Machine-learning estimates, not calculations

Within estimated HSE06, a substitutional B impurity at the Hf site next to an O vacancy defect in polar orthorhombic HfO2 in Pca21 is found to have a binding energy (positive if they attract) (Fermi level at the host's own trapped hole's level) of 0.86 eV. Within ML-predicted HSE06, P on O's site next to a vacancy of Al in theta-Al2O3 in C2/m (remark: shallow levels aren't counted) is found to have a transition level above valence band (-2/-3) of 4.63 eV. Within ML-HSE06, a C interstitial next to a H interstitial in beta-Ga2O3 in C2/m (remark: shallow levels aren't counted) is found to have a transition level above valence band (+1/-1) of 4.17 eV. Within ML-predicted HSE06, a substitutional Ba impurity at the In site next to a substitutional Si impurity at the O site in c-In2O3 is found to have a binding energy (positive if they attract) (between neutral defects) of 2.57 eV. Within surrogate HSE06, a substitutional Sc impurity at the Si site next to a Na interstitial in 4H-SiC in P63mc (remark: shallow levels aren't counted) is found to have a transition level above valence band (+1/0) of 0.13 eV. A substitutional Mn impurity at the Ga site next to a substitutional Mn impurity at the Ga site in hexagonal GaN was studied in surrogate HSE06, where its binding energy (positive if they attract) (Mn_Ga(+1) + Mn_Ga(+1) → Mn_Ga–Mn_Ga(+2)) equals 0.15 eV. Within surrogate HSE06, a substitutional Mn impurity at the Al site next to a substitutional S impurity at the N site in wurtzite AlN is found to have a binding energy (positive if they attract) (Mn_Al(-1) + S_N(+1) → Mn_Al–S_N(0)) of 1.03 eV. Within ML-predicted HSE06, Ge on Si's site next to interstitial Cl in diamond cubic Si in Fd-3m is found to have a binding energy (positive if they attract) (between neutral defects) of -0.05 eV. Ga on Cd's site next to Ti on Cd's site in zinc-blende CdTe in F-43m was studied in estimated HSE06, where its binding energy (positive if they attract) (Ga_Cd(+1) + Ti_Cd(+1) → Ga_Cd–Ti_Cd(+2)) equals -0.19 eV. Within ML-predicted r2SCAN, interstitial vanadium diffusion in ordered crystalline InGaZnO4 in P2/m (charge state +5) is found to have a migration barrier of 1.61 eV. Within surrogate HSE06, Al on Ga's site next to Nb on Ga's site in zinc-blende GaP in F-43m is found to have a binding energy (positive if they attract) (Al_Ga(0) + Nb_Ga(0) → Al_Ga–Nb_Ga(0)) of 0.05 eV. Within estimated HSE06, a substitutional Ga impurity at the Zr site next to a substitutional Mo impurity at the Zr site in monoclinic ZrO2 (remark: shallow levels aren't counted) is found to have a transition level above valence band (-1/-2) of 4.69 eV. Within estimated r2SCAN, Re_{i} diffusion in zinc-blende AlAs in F-43m (charge state 0) is found to have a migration barrier of 1.33 eV. A substitutional Te dopant next to a N interstitial in diamond-cubic Ge in Fd-3m was studied in ML-HSE06, where its binding energy (positive if they attract) (between neutral defects) equals 1.29 eV. A substitutional W impurity at the Hf site next to an O vacancy defect in HfSiO4 in I41/amd was studied in ML-HSE06, where its binding energy (positive if they attract) (W_Hf(-2) + v_O(-2) → W_Hf–v_O(-4)) equals 1.74 eV. Within ML-HSE06, a substitutional Li impurity at the Mo site next to a substitutional Re impurity at the Mo site in molybdenite (MoS2) in P63/mmc is found to have a binding energy (positive if they attract) (between neutral defects) of 1.48 eV.